Estimates from a network trained on simulations (not first-principles results):

ML-r2SCAN+rVV10 run on NbZn2 [P63/mmc] finished: real dielectric function ε_1(633 nm) = -0.9
ML-DFT-r2SCAN run on Nb2AlC [P63/mmc, No. 194] finished: real dielectric function ε_1(633 nm) = 5.4
ML-DFT-r2SCAN run on Sc3NiRhCuAl3 [P4mm, No. 99] finished: real dielectric function ε_1(633 nm) = -1.4
ML-r2SCAN+rVV10 run on La3AuO [Ima2] finished: real dielectric function ε_1(633 nm) = -7.2
ML-DFT-r2SCAN run on Sr5Ga6NiSn2Rh2 [P-6m2, No. 187] finished: real dielectric function ε_1(633 nm) = -2.6
ML-DFT-r2SCAN run on BaAl2Sn2 [P-3m1, No. 164] finished: real dielectric function ε_1(633 nm) = 17.9
ML-DFT-r2SCAN run on La2Ti18Fe2NiAs [P2/m, No. 10] finished: real dielectric function ε_1(633 nm) = -0.4
ML-DFT-r2SCAN run on Pd6AgAl [I4/mmm, No. 139] finished: real dielectric function ε_1(633 nm) = -8.8
ML-DFT-r2SCAN run on VAs [P63/mmc] finished: real dielectric function ε_1(633 nm) = 5.2
ML-DFT-r2SCAN run on V3TaSi4 [Pm, No. 6] finished: real dielectric function ε_1(633 nm) = 2.0
ML-DFT-r2SCAN run on Fe12Ni4C3 [R3m, No. 160] finished: real dielectric function ε_1(633 nm) = -0.6
ML-DFT-r2SCAN run on TiV2AlC2 [P63/mmc, No. 194] finished: real dielectric function ε_1(633 nm) = 6.4
ML-DFT-r2SCAN run on ScIrZn6 [C2/m] finished: real dielectric function ε_1(633 nm) = -2.8
ML-r2SCAN+rVV10 run on Tb5ErScZnTe10 [P-3m1] finished: real dielectric function ε_1(633 nm) = 10.1
ML-DFT-r2SCAN run on Pu2Hf3P5 [R3m] finished: real dielectric function ε_1(633 nm) = 2.4
ML-DFT-r2SCAN run on FeCoNi [I4mm] finished: real dielectric function ε_1(633 nm) = -5.6